Surrogate-model predictions

Task: estimate the surrogate r2SCAN+rVV10 result for rock-salt LaBi(100) on a hexagonal Ti₂InN(101̄0) substrate.
Answer: interface separation energy 1.06 J m-2

Task: estimate the surrogate r2SCAN+rVV10 result for tetragonal Co₂B(101) on a monoclinic ZrTe₃(001) substrate.
Answer: interface separation energy 1.58 J m-2

Q: What does surrogate r2SCAN+rVV10 give for the Al(001)/GaPO₄(011̄2) interface (remark: this method failed a lab check: a work of adhesion's change between two substrates)?
A: The work of interfacial separation per unit area is 1.17 J m-2.

Task: estimate the surrogate r2SCAN+rVV10 result for hexagonal Pt₂Ge(101̄0) on a tetragonal Mo₅Si₃(100) substrate.
Answer: interface separation energy 4.39 J m-2